{"formula": "Mo2 O7 Sr1", "sg": "Pa-3", "case": "Mo-on-Sr antisite (Mo_Sr), growth conditions giving the lowest defect formation energy", "xc": "ML-r2SCAN with HSE06 band edges", "remark": "further charges may be stable", "formation energy with Fermi level at valence band top (charge +1) [eV]": -1.08}
{"formula": "O12 P3 Ta1 Ti1", "sg": "R-3", "case": "interstitial Ta (Ta_i), growth conditions giving the lowest defect formation energy", "xc": "ML-r2SCAN with HSE06 band edges", "remark": "further charges may be stable", "formation energy with Fermi level at valence band top (charge +1) [eV]": 1.09}
{"formula": "O8 Sr6 Ti1", "sg": "Fm-3m", "case": "Ti vacancy (V_Ti), growth conditions giving the lowest defect formation energy", "xc": "ML-r2SCAN with HSE06 band edges", "remark": "further charges may be stable", "formation energy with Fermi level at valence band top (charge +1) [eV]": 4.12}
{"formula": "Ge1 S2", "sg": "P21/c", "case": "As on the S site (As_S), growth conditions giving the lowest defect formation energy", "xc": "ML-r2SCAN with HSE06 band edges", "remark": "further charges may be stable", "formation energy with Fermi level at valence band top (charge +1) [eV]": 0.03}
{"formula": "ordered Mg0.25Zn0.75Se", "sg": "P-43m", "case": "Au on the Mg site (Au_Mg), growth conditions giving the lowest defect formation energy", "xc": "ML-r2SCAN+rVV10 with HSE06 band edges", "remark": "further charges may be stable", "formation energy with Fermi level at valence band top (charge +1) [eV]": 0.52}
{"formula": "C14H26CoO6", "sg": "P-1", "case": "Cl on the O site (Cl_O), growth conditions giving the lowest defect formation energy", "xc": "ML-r2SCAN with HSE06 band edges", "remark": "further charges may be stable", "formation energy with Fermi level at valence band top (charge +1) [eV]": 0.72}
{"formula": "Sb3AsTe6", "sg": "C2", "case": "Sb vacancy, in the growth that favours it most", "xc": "ML-r2SCAN+rVV10 with HSE06 band edges", "remark": "further charges may be stable", "formation energy with Fermi level at valence band top (charge +1) [eV]": 0.84}
{"formula": "Mg2 O4 Si1", "sg": "Cmc21", "case": "P on the Si site (P_Si), growth conditions giving the lowest defect formation energy", "xc": "ML-r2SCAN with HSE06 band edges", "remark": "further charges may be stable", "formation energy with Fermi level at valence band top (charge +1) [eV]": -1.57}